Estimates from a network trained on simulations for possibly hypothetical materials:

Compound, Functional, Remark, Work of separation per unit area [J/m^2]
trigonal ZrSe2 (0001)/B1 MgO (100), ML-r2SCAN+rVV10, this method failed a lab check, 0.36
B2 SmRh (100)/tetragonal BaTiO3 (100), ML-r2SCAN+rVV10, this method failed a lab check, 2.74
Fm-3m HoAs(100) on F-43m InSb(100), ML-r2SCAN+rVV10, this method failed a lab check, 0.76
tetragonal ZnGeP2 (100)/tetragonal Zr2Ni (101), ML-r2SCAN+rVV10, this method failed a lab check, 3.29
orthorhombic Cu2ZnSiS4 (010)/zinc-blende BN (110), ML-r2SCAN+rVV10, this method failed a lab check, 0.40
tetragonal BaWO4 (001)/orthorhombic CrB (010), ML-r2SCAN+rVV10, this method failed a lab check, 1.88
P4/mmm SrNb4O6(001) on I41md NbP(001), ML-r2SCAN+rVV10, this method failed a lab check, 2.40
orthorhombic Sb2Se3 (101)/half-Heusler NbFeSb (100), ML-r2SCAN+rVV10, this method failed a lab check, 1.89